compound, space group, method, result
YCo₂B₂ (yttrium cobalt boride), I4/mmm, ML-r2SCAN meta-GGA, N(E_F) 0.294 per eV per atom
AgAuPt₂S₄ (silver gold platinum sulfide), P-3m1, ML-r2SCAN meta-GGA, spin-orbit-corrected formation energy per atom -0.33 eV/atom